Predictions of a model fitted to DFT for real and hypothetical materials (not calculations)

| compound | symmetry | system | method | remark | result |
|---|---|---|---|---|---|
| CaGdO2 | R-3m | - | ML-PBEsol | - | phonon-limited resistivity at 300 K 26.5 μΩ cm |
| Ag | Im-3m | dilute Sr impurity | ML-r²SCAN | - | heat of solution from its element 0.18 eV |
| non-crystalline Al–Te–Y–O (17.6 at.% Al, 16.5 at.% Te, 2.6 at.% Y and 63.3 at.% O) | - | - | an ML model of a learned potential | - | density 4.07 g/cm³ |
| K0.5Ag0.5NbO3/silver niobate interface, (001) orientation, at the in-plane lattice constant of SrTiO3 | - | - | an ML model of a dielectric-dependent hybrid+SOC | this method failed a lab check | electron barrier from the first layer into the second -0.04 eV |